Approximate values from a learned model (not first-principles results)

Q: What does ML-r²SCAN+rVV10 give for W(110) on TaSi2(11−21) (C40 structure) (remark: this method failed a lab check)?
A: The ideal work of separation is 4.78 J/m2.

Q: What does ML-HSE06 on a learned potential's paths give for vacancy-mediated Sr self-diffusion in strontium osmium oxide SrOs2O4 in Pbcm, no. 57 (ion charge: 2, path: the easiest)?
A: The migration barrier is 1.25 eV.